Output of a DFT surrogate for possibly hypothetical materials.

ML-r2SCAN+U run on Mn3Nb6O11 (space group P-3m1) finished: largest magnetic moment from the spin density integrated over an atomic sphere = 4.15 μB
ML-r2SCAN meta-GGA run on ScRe2S6 (space group No. 111) finished: interband ε_2 at 3 eV = 9.3
ML-r2SCAN meta-GGA run on ThFe2B2 (space group No. 139) finished: C44 = 82.1 GPa
ML-r2SCAN + SOC run on Cs2SiO2(NH2)2 (space group No. 14) finished: conduction band spin splitting parameter α_c = 0.0000 eV Å
ML-r2SCAN meta-GGA run on Y2Ni3BIn2 (space group No. 156) finished: interband ε_2 at 1 eV = 25.8
ML-r2SCAN meta-GGA run on V2Mn4Al3C3 (space group No. 15) finished: cohesive energy E_c = 4.99 eV per atom
ML-r2SCAN+rVV10 shifted to the HSE06 gap run on SrS2Cl6 (space group No. 10) finished: birefringence value (Δn) at λ = 589 nm = 0.50
ML-r2SCAN meta-GGA run on Ga2Ni12Ge5 (space group No. 12) finished: volume scaling exponent of the magnetic moment = 4.43